Surrogate-model predictions

When an interstitial Mn atom in the first coordination shell of the Fe-on-Al substitution in θ-Al2O3 is calculated with ML-predicted HSE06, the fixed-charge binding energy for Fe_Al(0) + Mn_i(+1) → Fe_Al–Mn_i(+1) is 1.04 eV.
When a lithium atom at an interstitial site beside silicon on the hafnium site in HfZrO4 (Pc) (an ordered alloy) is calculated with ML-predicted HSE06 (remark: shallow levels aren't counted), the energy of the +1/-1 transition above the valence band top is 4.77 eV.
We ran surrogate HSE06 on substitutional Re on the Ga sublattice next to a Be_i interstitial in ZB GaAs (remark: shallow levels aren't counted) and found that its +1/0 thermodynamic level (from VBM) is 1.13 eV.
We ran ML-predicted HSE06 on a vacant gallium site paired with a C_i interstitial in hexagonal GaN (remark: shallow levels aren't counted) and found that its +2/+1 charge-state transition energy above the VBM is 0.38 eV.
When an extra, interstitial cobalt atom paired with an extra, interstitial silicon atom in diamond cubic Si (Fd-3m) is calculated with ML-HSE06 (remark: shallow levels aren't counted), the E(+1/0) − E_VBM is 0.56 eV.
When a nearest-neighbor pair of Y in place of one Be atom and a La_Be substitution in wurtzite BeO is calculated with ML-estimated HSE06 (remark: shallow levels aren't counted), the transition level above valence band (0/-1) is 8.48 eV.
When interstitial C next to interstitial Cr in hexagonal La2O3 is calculated with estimated HSE06 (remark: shallow levels aren't counted), the ε(-2/-3) above the valence band maximum is 5.21 eV.
When a Cd atom occupying a Mg site next to a Cu interstitial in rock-salt MgO is calculated with ML-predicted HSE06, the binding energy of the +3 complex is -0.48 eV.
We ran surrogate HSE06 on substitutional Mg on the Sn site with the Al-on-Sn substitution as its nearest neighbour in α-SnO and found that its complex binding energy for total charge -1 is 0.29 eV.
We ran surrogate HSE06 on a C_O substitution paired with In replacing a Zr atom in baddeleyite (ZrO2) and found that its binding energy when E_F lies at mid-gap is 1.56 eV.
When the nearest-neighbour configuration of the Cd_Hf substitutional defect and the C-on-Hf substitution in baddeleyite-type HfO2 is calculated with ML-HSE06, the binding energy for C_Hf(0) + Cd_Hf(0) → C_Hf–Cd_Hf(0) is 1.32 eV.
When a nearest-neighbor pair of substitutional Sc on the Zn sublattice and P at an O site in wurtzite ZnO is calculated with ML-estimated HSE06, the binding energy for P_O(-1) + Sc_Zn(+1) → P_O–Sc_Zn(0) is 0.56 eV.
When the I-on-O substitution directly beside a single Mg atom replacing Ga in monoclinic Ga2O3 is calculated with estimated HSE06 (remark: shallow levels aren't counted), the +4/+2 level relative to the VBM is 0.79 eV.
When a nearest-neighbor pair of a fluorine atom at an interstitial site and a nitrogen atom occupying an oxygen site in quartz-type GeO2 is calculated with surrogate HSE06 (remark: shallow levels aren't counted), the location of ε(+3/+2) above the valence band edge is 0.45 eV.
When one Cu atom in an interstitial position directly beside an interstitial H atom in rhombohedral LaAlO3 is calculated with ML-HSE06, the pair binding energy at total charge +4 is -0.24 eV.
When a vanadium interstitial defect next to substitutional cadmium on the cerium site in cubic cerium(IV) oxide is calculated with ML-estimated HSE06, the binding energy E_b for (Cd(Ce)-vanadiumᵢ)′′ formed from Cd(Ce)′′ + vanadiumᵢ× (isolated defects minus complex) is 0.86 eV.
When a Zr atom occupying an In site beside P replacing an In atom in bixbyite In2O3 is calculated with ML-predicted HSE06, the binding energy at E_F = the host's own trapped hole's level is -0.23 eV.
When B at a site normally held by C directly beside interstitial Mn in C (Fd-3m) is calculated with ML-HSE06, the binding energy of the pair in charge state +1 is 2.88 eV.
When a C atom occupying a Si site next to Re substituting for Si in low quartz (SiO2) is calculated with surrogate HSE06 (remark: shallow levels aren't counted), the energy of the -1/-2 transition above the valence band top is 7.41 eV.
When Sn substituting for Si and Ge substituting for Si on neighbouring sites in 4H-SiC is calculated with surrogate HSE06, the complex binding energy, Ge_Si(0) + Sn_Si(0) → Ge_Si–Sn_Si(0) is -0.08 eV.
When the Ga_P-Ti_Ga pair in cubic GaP is calculated with ML-predicted HSE06 (remark: shallow levels aren't counted), the ε(-1/-2) referenced to the valence band edge is 2.01 eV.
When Pt interstitial with charge +1 in hafnon, HfSiO4 is calculated with surrogate r2SCAN, the energy barrier for diffusion (excluding formation) is 0.78 eV.
When the Be interstitial carrying total charge 0 in BAs (F-43m) (zinc-blende) is calculated with surrogate r2SCAN, the migration energy is 1.14 eV.
When a single As atom replacing O next to Be at an interstitial site in cubic Sc2O3 (Ia-3) is calculated with surrogate HSE06, the binding energy (positive if they attract) (Fermi level at the conduction band's bottom) is 0.6 eV.
When a Na atom at an interstitial site beside substitutional O on the Ge sublattice in germanium is calculated with ML-estimated HSE06, the Fermi-level-dependent binding energy at mid-gap is 0.84 eV.
When Be on Zn moving with a neighbouring V_Zn with charge -2 in ZnSe (F-43m) (zinc-blende) is calculated with ML-estimated HSE06, the long-range migration barrier is 1.51 eV.
When phosphorus in place of one boron atom next to a Ti_B substitution in h-BN (P63/mmc) is calculated with surrogate HSE06, the fixed-charge binding energy (q = -1) is 1.3 eV.
We ran ML-predicted HSE06 on the Hf_In substitutional defect and Al occupying one Zn site on neighbouring sites in InGaZnO4 (P2/m) (an ordered alloy) and found that its binding energy (positive if they attract) (Al_Zn(+1) + Hf_In(+1) → Al_Zn–Hf_In(+2)) is -0.19 eV.
We ran ML-HSE06 on Sn substituting for Mo and an interstitial Mn atom side by side in bulk 2H-MoS2 (remark: shallow levels aren't counted) and found that its +1/0 thermodynamic level (from VBM) is 0.02 eV.
We ran surrogate HSE06 on the N-on-O substitution as a nearest neighbour of an extra Cl atom between lattice sites in anatase TiO2 (remark: shallow levels aren't counted) and found that its -1/-2 thermodynamic level (from VBM) is 3.41 eV.